These calculated values have been blurred a little, so none is exact.

With the approximate HSE06 functional, the energy barrier for three-dimensional migration for Si diffusing interstitially in zinc-blende boron nitride (F-43m, no. 216, q = +2) works out to about 3.92 eV.
The table lists the approximate r²SCAN energy barrier for three-dimensional migration for Va_Ti-mediated Re_Ti diffusion in rock-salt titanium nitride (Fm-3m, no. 225) as about 4.11 eV.
With approximate r²SCAN, the energy barrier for three-dimensional migration for Va_Ag-mediated Ru_Ag diffusion in fcc silver (Fm-3m, no. 225) is 0.60 eV.
System: Au migration by the interstitial mechanism in GaP (F-43m, zinc-blende, charge +1); functional: approximate r²SCAN; energy barrier for three-dimensional migration: 0.67 eV.
Density functional theory with approximate r²SCAN puts the energy barrier for three-dimensional migration for Cl diffusing interstitially in rhombohedral lithium tantalate (R3c, no. 161, q = +1) at about 0.93 eV.
Approximate HSE06 | C diffusing interstitially in zinc-blende boron nitride (F-43m, no. 216, q = 0) | energy barrier for three-dimensional migration | about 1.6 eV
Note that the approximate r²SCAN energy barrier for three-dimensional migration for Va_Nb-mediated Au_Nb diffusion in bcc niobium (Im-3m, no. 229) is about 1.11 eV.
With approximate r²SCAN, the energy barrier for three-dimensional migration for Si diffusing interstitially in zinc-blende ZnS (F-43m, no. 216, q = +4) (remark: In r2SCAN a form with the displaced host atom further from the guest, or the host further rearranged, lies up to 0.5 eV below the lowest compact form) is 2.63 eV.
Approximate r²SCAN puts the energy barrier for three-dimensional migration for Cr diffusing interstitially in zinc-blende gallium phosphide (F-43m, no. 216, q = +1, unpaired electrons: 5) at 0.71 eV.
Question: For Ni diffusing interstitially in rhombohedral lanthanum aluminate (R-3c, no. 167, q = +2) (remark: At the highest saddle the closed shell isn't the lowest electronic state; If the spin changes on the way, to 2 unpaired electrons, the barrier in r2SCAN could be as low as 2.36 eV; If the spin changes on the way, to 2 unpaired electrons, the barrier in HSE06 could be as low as 2.08 eV), what is the migration energy along [1 2 -1] in approximate r²SCAN? Answer: 2.49 eV.
The approximate HSE06 migration energy along [0 0 1] for C migration by the interstitial mechanism in YF3 (Pnma, orthorhombic, charge -2, unpaired electrons: 2) is about 0.88 eV.
For reference, the approximate HSE06 energy barrier for three-dimensional migration for S diffusing interstitially in garnet YAG (Ia-3d, no. 230, q = +2) is 1.25 eV.
The predicted energy barrier for three-dimensional migration for Cu diffusing interstitially in ordered zinc-blende SiGe (F-43m, no. 216, q = +1) (remark: The lowest form's or the saddle's largest moves, in the smaller cell and then in HSE06, add up to over 0.8 Å, so HSE06's value is less sure), using approximate r²SCAN, is about 0.14 eV.
What does approximate r²SCAN give for the energy barrier for three-dimensional migration of Va_Si-mediated B_Si diffusion in diamond-cubic silicon (Fd-3m, no. 227, q = 0, unpaired electrons: 1)? 2.74 eV.
